A fitted model's guesses for real and hypothetical materials (not simulated directly)

compound, space group, theory, remark, result
SrHf₃N₄, P6₃/mmc, ML-r²SCAN, -, C_abs/V of a small sphere in water (700–1350 nm) 4.72 μm²/μm³
SrSiV2O8, C2/m, ML-r²SCAN, -, band gap E_g neglecting spin-orbit coupling (r2SCAN) 3.30 eV
LaCa6Ag, R-3m, ML-r²SCAN, -, solar-weighted absorptance of an optically thick sample 31.7 %
BaSr₂Zn, Cmcm, ML-r²SCAN+rVV10, -, CIE L* 83.0
TiIr₁₂Si₃, P4/mmm, ML-r²SCAN, -, bare Drude plasma energy 4.38 eV
cubic LuS(100) on cubic GaN(110), -, ML-r²SCAN+rVV10 with HSE06 band edges, this method failed a lab check, hole injection barrier 2.35 eV
FrRb₃GdMn₂F₁₃, Imma, ML-r²SCAN+U shifted to the HSE06 gap, -, real part of the complex refractive index at 589 nm 1.51
Hf₃NbS₆, R3̄, ML-r²SCAN, -, electronic density of states at the Fermi level N(E_F) 0.300 per eV per atom
Ca₂AuAs, Amm2, ML-r²SCAN+rVV10, -, ε_2 at 2 eV excluding the intraband (Drude) term 11.4
Be(OH)F, P2₁2₁2₁, ML-r²SCAN, -, lattice vibrational free energy at 298 K 138 meV/atom
Mg₂TaNbVIn₂Rh₃, P4mm, ML-r²SCAN, -, C_abs/V of a small sphere in water (700–1350 nm) 3.45 μm²/μm³
Mg₁₄NiGaO₁₆, P4/mmm, ML-r²SCAN+U, -, total magnetic moment per atom 0.002 μB/atom